Machine-learning estimates, not calculations

| crystal | symmetry | case | theory | remark | result |
|---|---|---|---|---|---|
| diamond cubic Si | Fd-3m | nearest-neighbour configuration of a single Mn interstitial and an interstitial Co atom | surrogate HSE06 | shallow levels aren't counted | ε(+1/0) above the valence band maximum 0.81 eV |
| 4H-SiC | - | C vacancy paired with interstitial Co | surrogate HSE06 | shallow levels aren't counted | ε(+3/+2) − E_V 0.38 eV |
| β-Ga2O3 | - | interstitial Be next to interstitial F | surrogate HSE06 | shallow levels aren't counted | +2/+1 ionization level above the VBM 0.31 eV |
| baddeleyite-type HfO2 | - | Se_O substitutional defect and the La-on-Hf substitution side by side | ML-HSE06 | shallow levels aren't counted | thermodynamic +5/+3 level above the valence band 0.93 eV |
| m-ZrO2 | - | substitutional Ta on the Zr site in the first coordination shell of Li substituting for Zr | ML-predicted HSE06 | shallow levels aren't counted | -2/-3 level relative to the VBM 5.18 eV |
| beta-Si3N4 | P63/m | As on Si's site next to O on N's site | surrogate HSE06 | shallow levels aren't counted | +2/0 charge-state transition energy above the VBM 1.63 eV |
| α-Al2O3 | R-3c | nearest-neighbour configuration of Ag occupying one Al site and B on the Al sublattice | estimated HSE06 | shallow levels aren't counted | thermodynamic +1/0 level above the valence band 0.78 eV |
| wurtzite AlN | P63mc | Ga_Al-W_Al pair | ML-predicted HSE06 | shallow levels aren't counted | -1/-2 ionization level above the VBM 5.42 eV |